Compound; Symmetry; Functional; Result
Al1 Au4 Y5; P4/mmm; ML-DFT-r2SCAN; volume per atom 23.2 Å^3/atom
Al3 Ga1 P4; P-43m; ML-HSEsol, of the electrons alone, at long wavelengths; n 2.79